Estimated by a model fitted to DFT

formula & method & remark & work of separation [J/m²] \\
\hline
L12 ScRh$_3$ (100)/MAX-phase Zr$_2$InN (0001) junction & ML-r2SCAN+rVV10 & - & 5.88 \\
P-62m Pd2Si(0001) on F-43m SiC(111)B & ML-r2SCAN+rVV10 & this method failed a lab check: work of separation & 3.7 \\
yttrium (0001)/beryllium oxide (10$\bar{1}$0) interface & ML-r2SCAN+rVV10 & this method failed a lab check: a work of adhesion's change between two substrates & 0.92 \\
cubic zirconium nitride (100)/cubic antiperovskite Na$_3$OCl (110) junction & ML-r2SCAN+rVV10 & this method failed a lab check: work of separation & 0.84 \\
hexagonal vanadium aluminum carbide (0001)/cubic scandium trialuminide (100) junction & ML-r2SCAN+rVV10 & - & 4.25 \\
indium (101)/Sn-ended titanium tin carbide (0001) interface & ML-r2SCAN+rVV10 & this method has passed no lab check, and failed one on pairs that react & 1.36 \\
rhombohedral molybdenum diboride (10$\bar{1}$4)/C15 PrPt$_2$ (100) junction & ML-r2SCAN+rVV10 & - & 3.05 \\
cubic HfRu (110)/trigonal Ti$_3$O (10$\bar{1}$0) junction & ML-r2SCAN+rVV10 & - & 3.65 \\